Machine-learning estimates, not calculations

Q: What does estimated r²SCAN+rVV10 give for LiTl(110) (Pm-3m)/W(100) (Pm-3n)?
A: The separation work is 2.52 J m⁻².

Task: estimate the estimated r²SCAN+rVV10 result for Pm-3m TiIr3(100) on Pm-3m CoAl(110).
Answer: separation work 5.22 J m⁻²

Q: What does estimated r²SCAN+rVV10 give for MoO<sub>2</sub>(100) (P2<sub>1</sub>/c)/Ag<sub>2</sub>SO<sub>4</sub>(001) (Fddd) (remark: this method failed a lab check: work of separation)?
A: The separation work is 1.85 J m⁻².

Q: What does estimated r²SCAN+rVV10 give for Nb<sub>2</sub>C(201) (Pnma)/Dy(0001) (P6<sub>3</sub>/mmc)?
A: The separation work is 3.51 J m⁻².

Task: estimate the estimated r²SCAN+rVV10 result for AlTaO<sub>4</sub>(001) (Pbcn)/VS<sub>4</sub>(010) (C2/c).
Answer: separation work 0.32 J m⁻²

Task: estimate the estimated r²SCAN+rVV10 result for Ta<sub>3</sub>N<sub>5</sub>(110) (Cmcm)/MgAl<sub>2</sub>O<sub>4</sub>(111) (Fd-3m).
Answer: separation work 2.35 J m⁻²

Task: estimate the estimated r²SCAN+rVV10 result for Ca<sub>2</sub>ZnN<sub>2</sub>(001) (I4/mmm)/SrO<sub>2</sub>(001) (I4/mmm).
Answer: separation work 1.23 J m⁻²

Q: What does estimated r²SCAN+rVV10 give for Zr<sub>3</sub>Te(110) (I-4)/AlP(100) (F-43m) (remark: this method failed a lab check: work of separation)?
A: The separation work is 3.45 J m⁻².

Q: What does estimated r²SCAN+rVV10 give for Fd-3m ScNi2(111) on Pm-3m YZn(111)?
A: The separation work is 3.66 J m⁻².

Q: What does estimated r²SCAN+rVV10 give for ZrGe<sub>2</sub>(010) (Cmcm)/SrMoO<sub>4</sub>(001) (I4<sub>1</sub>/a) (remark: this method failed a lab check: work of separation)?
A: The separation work is 1.45 J m⁻².

Q: What does estimated r²SCAN+rVV10 give for a CoAl(110)/δ-MoN-type MoN(0001) stack (remark: this method has passed no lab check, and failed one on pairs that react)?
A: The ideal work of separation (W<sub>sep</sub>) is 3.46 J m⁻².

Task: estimate the estimated r²SCAN+rVV10 result for P4/mmm FePt(101) on Cmcm LaRh(010).
Answer: separation work 2.53 J m⁻²

Q: What does estimated r²SCAN+rVV10 give for Co<sub>2</sub>MnSn(100) (Fm-3m)/CdSnAs<sub>2</sub>(100) (I-42d) (remark: this method failed a lab check: work of separation)?
A: The separation work is 2.65 J m⁻².

Q: What does estimated r²SCAN+rVV10 give for Pr<sub>2</sub>O<sub>3</sub>(0001) (P-3m1)/Mg<sub>2</sub>V<sub>2</sub>O<sub>7</sub>(001) (P-1)?
A: The separation work is 1.4 J m⁻².

Q: What does estimated r²SCAN+rVV10 give for P42/mnm RuO2(101) on P6/mmm MgB2(10-10)?
A: The separation work is 3.5 J m⁻².

Q: What does estimated r²SCAN+rVV10 give for P6/mmm TaB2(10-11) on P63/mmc Co(10-11)?
A: The separation work is 3.93 J m⁻².